Estimated by a model fitted to DFT

| Formula | Space group | Case | Functional | Remark | Result |
|---|---|---|---|---|---|
| monoclinic hafnium dioxide | P2₁/c | F–Li complex (Fᵢ–Liᵢ) | surrogate HSE06 | shallow levels aren't counted | (+/0) CTL below the CBM 4.65 eV |
| ZB gallium(III) arsenide | - | O–Ta complex (O_{As}–Ta_{Ga}) | ML-HSE06 | shallow levels aren't counted | (+/0) CTL below the CBM 0.36 eV |
| alpha-quartz SiO2 | P3221 | I on O's site next to interstitial Cu | estimated HSE06 | shallow levels aren't counted | (2+/0) CTL below the CBM 3.51 eV |
| cubic yttrium(III) oxide | Ia3̄ | K–F complex (K_{Y}–Fᵢ) | ML-predicted HSE06 | shallow levels aren't counted | (2−/3−) CTL below the CBM 3.66 eV |